Compound & Method & Remark & VBO (first layer relative to the second layer) [eV] \\
\hline
β-(AlxGa1−x)2O3 (x = 0.75)/β-Al0.25In0.25Ga1.5O3 heterostructure (substrate: β-Ga2O3(001)) & an ML model of a dielectric-dependent hybrid+SOC & this method failed a lab check & -0.28 \\
La0.5Bi0.5Al0.5Sc0.5O3/BaxSr1−xZrO3 (x = 0.5) heterostructure (substrate: SrTiO3(001)) & an ML model of a dielectric-dependent hybrid+SOC & this method failed a lab check & 1.14 \\
BaZr0.75Sn0.25O3/BiAl0.25Sc0.75O3 on BaSn0.75Ge0.25O3(001) & an ML model of a dielectric-dependent hybrid+SOC & this method failed a lab check & -1.25 \\
Sr0.5Pb0.5Hf0.5Ti0.5O3/KTaO3 on KTaO3(001) & an ML model of a dielectric-dependent hybrid+SOC & this method failed a lab check & 1.06 \\
KNbO3/KxAg1−xNbO3 (x = 0.5) heterostructure (substrate: KNbO3(001)) & an ML model of a dielectric-dependent hybrid+SOC & this method failed a lab check & -0.26 \\
β-(AlxIn1−x)2O3 (x = 0.75)/β-Al0.25In0.5Ga1.25O3 heterostructure (substrate: β-Al0.75In0.25GaO3(010)) & an ML model of a dielectric-dependent hybrid+SOC & this method failed a lab check & -0.38 \\
BaxPb1−xTiO3 (x = 0.5)/Sr0.5Pb0.5Zr0.5Ge0.5O3 heterostructure (substrate: SrHfO3(001)) & an ML model of a dielectric-dependent hybrid+SOC & this method failed a lab check & 0.06 \\
β-Ga2O3/β-(InxGa1−x)2O3 (x = 0.25) heterostructure (substrate: β-Al0.75In0.25GaO3(010)) & an ML model of a dielectric-dependent hybrid+SOC & this method failed a lab check & -0.06 \\